ML estimates for materials that may not exist (not first-principles results):

[ML-DFT (r2SCAN)] crystalline RuTc in contact with amorphous HfO2 (remark: a learned potential made the glass): unrelaxed interfacial separation energy per unit area = 1.90 J/m^2
[ML-r²SCAN+rVV10] trigonal Se(10-10)/tetragonal NbAs(001) junction (remark: this method failed a lab check): W_sep = 3.62 J/m^2